Machine-learning estimates, not calculations

P-4m2 CdZnTe2(112) [zincblende (110)]/Imma Zn2SnO4(010) [spinel (110)] was studied in ML-r2SCAN+rVV10, where its work of separation equals 1.21 J/m².
Cccm SrGa2Te4(110)/P-3m1 TiS2(0001) was studied in ML-r2SCAN+rVV10, where its work of separation equals 0.31 J/m².
Pm-3m ScPt3(100) on Pnma Pt3Ge2(001) was studied in ML-r2SCAN+rVV10, where its work of separation equals 2.96 J/m².
Within ML-r2SCAN+rVV10, Fm-3m Ir(100)/Pm-3m YMg(100) is found to have a work of separation of 4.92 J/m².
Within ML-r2SCAN+rVV10, P63/mmc Ti3Al(0001) on P-3m1 MgBr2(0001) (remark: this method failed a lab check: work of separation) is found to have a work of separation of 0.31 J/m².
Fd-3m ZrMo2(110)/Fm-3m KBr(110) was studied in ML-r2SCAN+rVV10 (remark: this method failed a lab check: work of separation), where its work of separation equals 0.75 J/m².
Im-3m Li(100)/P4/mbm Mo3B2(201) was studied in ML-r2SCAN+rVV10, where its work of separation equals 2.44 J/m².
P63/mmc Co(0001)/I41/amd Sn(110) was studied in ML-r2SCAN+rVV10, where its work of separation equals 2.43 J/m².
Immm RbO(013)/P4/nmm Bi2OS2(001) was studied in ML-r2SCAN+rVV10, where its work of separation equals 0.2 J/m².
Pm-3n Cr3Si(110)/Fm-3m NdSb(100) was studied in ML-r2SCAN+rVV10, where its work of separation equals 2.71 J/m².
Pm-3m FeCo(110) on P6/mmm YB2(11-20) was studied in ML-r2SCAN+rVV10, where its work of separation equals 3.03 J/m².
Fm-3m Ni(110)/P-6m2 WC(11-20) was studied in ML-r2SCAN+rVV10, where its work of separation equals 4.08 J/m².
Fm-3m Ag(111)/I41md TaP(101) was studied in ML-r2SCAN+rVV10, where its work of separation equals 2.08 J/m².
Within ML-r2SCAN+rVV10, Fm-3m TiC(100)/I4/mcm V5Si3(100) is found to have a work of separation of 3.51 J/m².
Within ML-r2SCAN+rVV10, Im-3m Na(100)/C2/m CoGe(110) is found to have a work of separation of 1.52 J/m².
Within ML-r2SCAN+rVV10, the NiAl(110)–RuSi(110) interface (remark: this method has passed no lab check, and failed one on pairs that react) is found to have a work of separation of 3.55 J/m².